Machine-learning estimates, not calculations

Compound; Symmetry; Case; Method; Binding energy (positive if they attract) (N_C(+1) + Fe_i(0) + e⁻ → N_C–Fe_i(0)) [eV]
4H-SiC; P63mc; N on C's site next to interstitial Fe; surrogate HSE06 hybrid DFT; 0.32